Surrogate-model predictions for known or invented materials (not first-principles results):

Calculations on a-Te₀.₄₉Se₀.₂₉Sb₀.₂₂ with ML-r²SCAN+rVV10 (remark: a learned potential made the glass) yield a Young's modulus (Y) of 19.8 GPa.

Calculations on V3W4Rh4 (C2/m) with ML-r2SCAN meta-GGA yield an elastic shear modulus of 115 GPa.

With ML-r2SCAN meta-GGA, we obtain for a Mo₈P₅/CdSe(0001̄) stack an interfacial energy γ of 1.03 J m⁻².

Calculations on a-Hf₀.₃₈Si₀.₃₈Al₀.₂₄O₁.₈₈ with ML-r²SCAN+rVV10 (remark: a learned potential made the glass) yield a density (d) of 5.23 g/cc.